Machine-learning estimates, not calculations

{"compound": "β-Ga2O3", "space_group": "C2/m", "system": "defect pair of a Ca-for-Ga substitution and vanadium in an interstitial position", "method": "estimated DFT-HSE06", "pair binding energy (E_F at midgap, positive if bound) [eV]": 1.27}
{"compound": "zircon (ZrSiO4)", "system": "defect pair of a Mg-for-Si substitution and a Mn-for-Si substitution", "method": "ML-predicted DFT-HSE06", "remark": "shallow levels aren't counted", "charge-state transition level (3-/4-) under the CBM [eV]": 1.58}
{"compound": "zinc-blende ZnTe", "system": "Fe(i) diffusion, charge state 0", "method": "ML-DFT-r2SCAN", "migration barrier [eV]": 0.53}
{"compound": "4H-SiC", "system": "diffusion of Si-site Ta via Si vacancies, charge state -2", "method": "ML-DFT-HSE06", "migration barrier [eV]": 3.44}
{"compound": "zinc-blende InP", "space_group": "F-43m", "system": "As on In's site next to Ca on In's site", "method": "ML-DFT-HSE06", "remark": "shallow levels aren't counted", "acceptor ionization energy (0/1-) [eV]": 1.16}
{"compound": "bcc Nb", "system": "He(i) diffusion", "method": "ML-estimated DFT-r2SCAN", "migration barrier [eV]": 0.15}
{"compound": "wurtzite BeO", "space_group": "P63mc", "system": "defect pair of a W-for-Be substitution and Ni in an interstitial position", "method": "ML-estimated DFT-HSE06", "pair binding energy (E_F at the VBM, positive if bound) [eV]": -4.65}
{"compound": "diamond-cubic Ge", "space_group": "Fd-3m", "system": "defect pair of a substitutional Ga dopant and a substitutional Ni dopant", "method": "ML-DFT-HSE06", "pair binding energy (E_F at the VBM, positive if bound) [eV]": 0.24}
{"compound": "rhombohedral LaAlO3", "system": "As(i) diffusion, charge state +3", "method": "surrogate DFT-HSE06", "migration barrier [eV]": 1.77}
{"compound": "α-GaN", "system": "defect pair of a S-for-N substitution and Be in an interstitial position", "method": "estimated DFT-HSE06", "pair binding energy (S(N)¹⁺ + Be(i)²⁺ ⇌ (S(N)-Be(i))³⁺, positive if bound) [eV]": -1.13}
{"compound": "baddeleyite-type HfO2", "system": "defect pair of a B-for-Hf substitution and a N-for-O substitution", "method": "ML-DFT-HSE06", "remark": "shallow levels aren't counted", "charge-state transition level (2+/2-) under the CBM [eV]": 3.2}
{"compound": "cubic CdTe", "system": "defect pair of a Cu-for-Cd substitution and the Te vacancy", "method": "ML-predicted DFT-HSE06", "pair binding energy (E_F at the CBM, positive if bound) [eV]": 0.25}
{"compound": "diamond cubic Si", "space_group": "Fd-3m", "system": "interstitial Cl next to interstitial Cu", "method": "ML-predicted DFT-HSE06", "pair binding energy (Cl(i)¹⁺ + Cu(i)⁰ ⇌ (Cl(i)-Cu(i))¹⁺, positive if bound) [eV]": 0.51}
{"compound": "ZrO2", "space_group": "P42/nmc", "system": "In migration by the interstitial mechanism, tetragonal, charge +3", "method": "ML-predicted DFT-r2SCAN", "migration barrier [eV]": 2.11}
{"compound": "zinc-blende GaAs", "space_group": "F-43m", "system": "Al on Ga's site next to W on Ga's site", "method": "ML-estimated DFT-HSE06", "pair binding energy (Al(Ga)⁰ + W(Ga)¹⁺ ⇌ (Al(Ga)-W(Ga))¹⁺, positive if bound) [eV]": 0.04}
{"compound": "HfZrO4", "space_group": "Pc", "system": "defect pair of a Ti-for-Hf substitution and Cu in an interstitial position, ordered alloy", "method": "ML-predicted DFT-HSE06", "pair binding energy (Ti(Hf)¹⁻ + Cu(i)¹⁻ ⇌ (Ti(Hf)-Cu(i))²⁻, positive if bound) [eV]": 0.33}
{"compound": "rutile GeO2", "system": "diffusion of O-site C via O vacancies, charge state -2", "method": "ML-DFT-r2SCAN", "migration barrier [eV]": 3.58}
{"compound": "bixbyite In2O3", "system": "defect pair of a Mo-for-In substitution and Li in an interstitial position", "method": "ML-DFT-HSE06", "remark": "shallow levels aren't counted", "charge-state transition level (4+/3+) referenced to the VBM [eV]": 1.29}
{"compound": "HfSiO4", "space_group": "I41/amd", "system": "O on Si's site next to interstitial Fe", "method": "ML-predicted DFT-HSE06", "remark": "shallow levels aren't counted", "charge-state transition level (4+/3+) referenced to the VBM [eV]": 0.34}
{"compound": "CuAu-type InGaAs2", "system": "defect pair of a Nb-for-In substitution and a Sc-for-In substitution, ordered alloy", "method": "ML-estimated DFT-HSE06", "pair binding energy (Nb(In)²⁺ + Sc(In)⁰ ⇌ (Nb(In)-Sc(In))²⁺, positive if bound) [eV]": -0.01}
{"compound": "zinc-blende ZnSe", "space_group": "F-43m", "system": "defect pair of a C-for-Zn substitution and Fe in an interstitial position", "method": "ML-DFT-HSE06", "pair binding energy (neutral defects, positive if bound) [eV]": 1.44}
{"compound": "low quartz (SiO2)", "system": "defect pair of H in an interstitial position and Li in an interstitial position", "method": "ML-DFT-HSE06", "pair binding energy (H(i)¹⁻ + Li(i)¹⁺ ⇌ (H(i)-Li(i))⁰, positive if bound) [eV]": 1.91}
{"compound": "rock-salt MgO", "system": "defect pair of a Ba-for-Mg substitution and a Ti-for-Mg substitution", "method": "surrogate DFT-HSE06", "pair binding energy (Ba(Mg)⁰ + Ti(Mg)²⁺ ⇌ (Ba(Mg)-Ti(Mg))²⁺, positive if bound) [eV]": 0.28}
{"compound": "beta-Si3N4", "space_group": "P63/m", "system": "C on N's site next to Sc on Si's site", "method": "ML-estimated DFT-HSE06", "remark": "shallow levels aren't counted", "charge-state transition level (2+/1+) referenced to the VBM [eV]": 0.36}